Learned estimates of DFT results for real and hypothetical materials (not first-principles results):

## RbSmO₂(101̄4)/BiAlO₃(112̄0)
ML-r²SCAN+rVV10 results
remark: this method failed a lab check
work of interfacial separation: 1.19 J/m2

## CrFeSb₂ in P3̄m1, No. 164
ML-r2SCAN meta-GGA results
enthalpy of formation: -0.05 eV atom⁻¹

## YHfAg₆ in P3̄, No. 147, (101̄2) facet
ML-RPBE results
DFT (RPBE) adsorption energy for O*: -1.85 eV

## P63mc ZnO(11-20) on F-43m GaAs(110)
ML-r²SCAN+rVV10 with HSE06 band edges results
valence band offset of the film with respect to the substrate: -2.07 eV

## Ca(111) coating on SiO₂(101) (α-cristobalite structure)
ML-r²SCAN+rVV10 with HSE06 band edges results
ΦBn: 2.08 eV

## AgZn2GaSe4 in I-42m, Pd on Zn's site
ML-r²SCAN+rVV10 with HSE06 band edges results
remark: further charges may be stable
(0/-) level relative to the valence band maximum: 1.17 eV

## ErAgTe₂ in I4₁md, No. 109
ML-HSE06+D3 results
enthalpy of formation: -1.04 eV atom⁻¹

## Ir₂Si on top of GaP(100)
ML-r2SCAN meta-GGA results
energy per unit interface area: 0.80 J/m2